Estimates for ideal, clean interfaces

According to ML-estimated r2SCAN+rVV10, tetragonal AlInAs2(112) [zincblende (110)] with a hexagonal InGaO3(0001) overlayer has a W_sep of 1.57 J m-2.

According to ML-estimated r2SCAN+rVV10, cubic aluminum antimonide (110) with a tetragonal zirconium silicon selenide (001) overlayer (remark: this method failed a lab check: work of separation) has a W_sep of 0.2 J m-2.

At the ML-estimated r2SCAN+rVV10 level, cubic trivanadium silicide (100) with a cubic PtSn2(110) overlayer shows a W_sep of 2.5 J m-2.

According to ML-estimated r2SCAN+rVV10, hexagonal lanthanum fluoride selenide (10-12) with an α-Al(110) overlayer (remark: this method failed a lab check: work of separation) has a W_sep of 0.96 J m-2.

According to ML-estimated r2SCAN+rVV10, tetragonal BaAu2O4(112) with a tetragonal Ta3B2(110) overlayer (remark: this method failed a lab check: work of separation) has a W_sep of 6.88 J m-2.

According to ML-estimated r2SCAN+rVV10, orthorhombic Y3TaO7(110) with a hexagonal tungsten mononitride (0001) overlayer (remark: this method failed a lab check: work of separation) has a W_sep of 2.55 J m-2.

According to ML-estimated r2SCAN+rVV10, Im-3m Na(110) on Pm-3m CuAu3(111) has a W_sep of 1.62 J m-2.

According to ML-estimated r2SCAN+rVV10, P42/mnm IrO2(110) on R-3m CuInO2(01-12) (remark: this method failed a lab check: work of separation) has a W_sep of 2.37 J m-2.

According to ML-estimated r2SCAN+rVV10, tetragonal NbPd3(001) with a hexagonal molybdenum phosphide (10-10) overlayer has a W_sep of 3.87 J m-2.

At the ML-estimated r2SCAN+rVV10 level, trigonal CaZn2As2(0001) with a hexagonal strontium(0001) overlayer (remark: this method failed a lab check: work of separation) shows a W_sep of 1.55 J m-2.

According to ML-estimated r2SCAN+rVV10, hexagonal lanthanum(0001) with an orthorhombic platinum silicide (011) overlayer has a W_sep of 3.05 J m-2.

At the ML-estimated r2SCAN+rVV10 level, I4/mmm Gd2BiO2(101) on R-3m Sb2Te3(0001) (remark: this method failed a lab check: work of separation) shows a W_sep of 0.58 J m-2.

According to ML-estimated r2SCAN+rVV10, the ruthenium aluminide (110)/Si-terminated lanthanum oxyorthosilicate (010) (X1 oxyorthosilicate structure) interface (remark: this method failed a lab check: a work of adhesion's change between two substrates) has a W_sep of 1.04 J m-2.

According to ML-estimated r2SCAN+rVV10, tetragonal molybdenum disilicide (001) with a tetragonal Nb5Se4(110) overlayer has a W_sep of 1.64 J m-2.

At the ML-estimated r2SCAN+rVV10 level, the nickel(111)/palladium silicide (0001) (Fe2P structure) interface (remark: this method has passed no lab check, and failed one on pairs that react) shows a W_sep of 3.46 J m-2.

According to ML-estimated r2SCAN+rVV10, monoclinic indium germanate (110) with a trigonal dititanium oxide (01-11) overlayer (remark: this method failed a lab check: work of separation) has a W_sep of 3.11 J m-2.